{"compound": "rhombohedral Ac4Ti3O12", "space_group": "R-3", "system": "neutral vacancy on the O sublattice (V_O), O-rich regime", "method": "ML-r2SCAN", "formation energy [eV]": 6.09}
{"compound": "a-SiO2/a-HfO2 (oxide layer: 75% Ce + 25% In)", "method": "ML-r2SCAN", "remark": "a learned potential made the glass; this method failed a lab check; the HfO2 is largely crystalline", "threshold shift [V]": -0.422}
{"compound": "film of TiAl (101) on bixbyite-structured In2O3 (110)", "method": "ML-r2SCAN+rVV10", "remark": "this method failed a lab check", "work of separation [J/m²]": 2.84}
{"compound": "orthorhombic CaFeF4", "space_group": "Cmc21", "system": "neutral vacancy on the F sublattice (V_F), F-rich regime", "method": "ML-r2SCAN+U", "formation energy [eV]": 6.07}